| compound | space group | case | functional | remark | result |
|---|---|---|---|---|---|
| ZnMgSeS | R3m | antisite Mg on the Zn sublattice (Mg_Zn), optimal growth conditions for forming the defect | ML-r²SCAN with HSE06 band edges | further charges may be stable | formation energy with Fermi level in mid gap 0.0 eV |
| BaBi2O6 | P-31m | Rb on Ba's site | an ML model of the study of a defect (r²SCAN, against HSE06's band edges, with one trapped carrier's self-interaction removed) | further charges may be stable | defect's formation energy in mid-gap, under the growth that favours it 2.0 eV |
| Be₂CdS₃ | Cmc2₁ | P atom occupying a S lattice site (P_S) | an ML model of the study of a defect (r²SCAN+rVV10, against HSE06's band edges) | further charges may be stable | defect's formation energy in mid-gap, under the growth that favours it 0.7 eV |
| Cu2Al2Te3Se | C2 | Sr on Cu's site, in the growth that favours it most | ML-r²SCAN+rVV10 with HSE06 band edges | further charges may be stable | formation energy with Fermi level in mid gap 2.5 eV |
| AgNb₆LiO₁₆ | C2/c | O interstitial (Oᵢ), optimal growth conditions for forming the defect | ML-r²SCAN with HSE06 band edges | further charges may be stable | formation energy with Fermi level in mid gap 2.1 eV |
| GaYO₃ | Pnma | N atom occupying an O lattice site (N_O), optimal growth conditions for forming the defect | ML-r²SCAN with HSE06 band edges | further charges may be stable | formation energy with Fermi level in mid gap 2.3 eV |
| Ga3AlN4 | Cm | Ti on Ga's site | an ML model of the study of a defect (r²SCAN, against HSE06's band edges) | further charges may be stable | defect's formation energy in mid-gap, under the growth that favours it 0.5 eV |
| Zn3Al2Se6 | C2 | Se vacancy | an ML model of the study of a defect (r²SCAN, against HSE06's band edges) | further charges may be stable | defect's formation energy in mid-gap, under the growth that favours it 2.1 eV |
| potassium beryllium phosphate | Pna2₁ | B interstitial (Bᵢ), optimal growth conditions for forming the defect | ML-r²SCAN with HSE06 band edges | further charges may be stable | formation energy with Fermi level in mid gap 4.2 eV |
| Al₂RaBa₂P₄ | C2/m | C atom occupying an Al lattice site (C_Al), optimal growth conditions for forming the defect | ML-r²SCAN+rVV10 with HSE06 band edges | further charges may be stable | formation energy with Fermi level in mid gap 2.4 eV |
| NbRb₃Po₄ | Amm2 | Hf atom occupying a Nb lattice site (Hf_Nb), optimal growth conditions for forming the defect | ML-r²SCAN with HSE06 band edges | further charges may be stable | formation energy with Fermi level in mid gap 0.3 eV |
| ScSiTe3 | R-3 | interstitial H | an ML model of the study of a defect (r²SCAN+rVV10, against HSE06's band edges) | further charges may be stable | defect's formation energy in mid-gap, under the growth that favours it 1.6 eV |
| BaS3 | P-421m | F on S's site, in the growth that favours it most | ML-r²SCAN+rVV10 with HSE06 band edges | further charges may be stable | formation energy with Fermi level in mid gap 1.1 eV |
| Zn₃MgTe₄ | I-42m | Al atom occupying a Zn lattice site (Al_Zn) | an ML model of the study of a defect (r²SCAN, against HSE06's band edges, with one trapped carrier's self-interaction removed) | further charges may be stable | defect's formation energy in mid-gap, under the growth that favours it 0.1 eV |
| ZnMg₃O₄ | P-43m | O vacancy (V_O), optimal growth conditions for forming the defect | ML-r²SCAN with HSE06 band edges | further charges may be stable | formation energy with Fermi level in mid gap 2.0 eV |
| SrCaSi | Pnma | La on Sr's site, in the growth that favours it most | ML-r²SCAN with HSE06 band edges | further charges may be stable | formation energy with Fermi level in mid gap -0.1 eV |
| RuVAs | F-43m | Cl interstitial (Clᵢ), optimal growth conditions for forming the defect | ML-r²SCAN with HSE06 band edges | further charges may be stable | formation energy with Fermi level in mid gap 3.6 eV |
| InScO₃ | R-3 | As atom occupying an O lattice site (As_O), optimal growth conditions for forming the defect | ML-r²SCAN with HSE06 band edges | further charges may be stable | formation energy with Fermi level in mid gap 4.2 eV |
| Sr₄BaI₂O₈ | I4/mmm | H interstitial (Hᵢ), optimal growth conditions for forming the defect | ML-r²SCAN with HSE06 band edges | further charges may be stable | formation energy with Fermi level in mid gap 0.8 eV |
| AgBiS2 | R-3m | interstitial H, in the growth that favours it most | ML-r²SCAN with HSE06 band edges | further charges may be stable | formation energy with Fermi level in mid gap 1.2 eV |
| Al₂SiO₅ | P-1 | Fe interstitial (Feᵢ) | an ML model of the study of a defect (r²SCAN, against HSE06's band edges) | further charges may be stable | defect's formation energy in mid-gap, under the growth that favours it 4.6 eV |
| AlGaSrSiO₆ | P2₁/c | O vacancy (V_O), optimal growth conditions for forming the defect | ML-r²SCAN with HSE06 band edges | further charges may be stable | formation energy with Fermi level in mid gap 1.6 eV |
| MgHgSe₂ | I-42d | Pt atom occupying a Se lattice site (Pt_Se), optimal growth conditions for forming the defect | ML-r²SCAN with HSE06 band edges | further charges may be stable | formation energy with Fermi level in mid gap 2.5 eV |
| In₅TlNb₂Rb₂O₁₄ | Cm | C atom occupying an O lattice site (C_O), optimal growth conditions for forming the defect | ML-r²SCAN with HSE06 band edges | further charges may be stable | formation energy with Fermi level in mid gap 4.9 eV |
| Sr3CaHf4O12 | P-1 | O vacancy, in the growth that favours it most | ML-r²SCAN with HSE06 band edges | further charges may be stable | formation energy with Fermi level in mid gap -1.0 eV |
| LaBi3Te6 | P21/m | N on Te's site, in the growth that favours it most | ML-r²SCAN+rVV10 with HSE06 band edges | further charges may be stable | formation energy with Fermi level in mid gap 2.5 eV |
| SnCaBa | Iba2 | Ba interstitial (Baᵢ), optimal growth conditions for forming the defect | ML-r²SCAN+rVV10 with HSE06 band edges | further charges may be stable | formation energy with Fermi level in mid gap 1.8 eV |
| cadmium(II) selenide | P6₃mc | O atom occupying a Cd lattice site (O_Cd), optimal growth conditions for forming the defect | ML-r²SCAN+rVV10 with HSE06 band edges | further charges may be stable | formation energy with Fermi level in mid gap 2.2 eV |
| AgGaGeS4 | I-4 | Tm on Ag's site, in the growth that favours it most | ML-r²SCAN with HSE06 band edges | further charges may be stable | formation energy with Fermi level in mid gap 2.2 eV |
| AuNa₂Sb | Cmcm | antisite Au on the Na sublattice (Au_Na), optimal growth conditions for forming the defect | ML-r²SCAN+rVV10 with HSE06 band edges | further charges may be stable | formation energy with Fermi level in mid gap 0.6 eV |
| tungstia | P2₁/c | N atom occupying an O lattice site (N_O), optimal growth conditions for forming the defect | ML-r²SCAN with HSE06 band edges | further charges may be stable | formation energy with Fermi level in mid gap 2.9 eV |
| Ga₂BaGe₂O₈ | P2₁/c | C atom occupying an O lattice site (C_O), optimal growth conditions for forming the defect | ML-r²SCAN with HSE06 band edges | further charges may be stable | formation energy with Fermi level in mid gap 4.2 eV |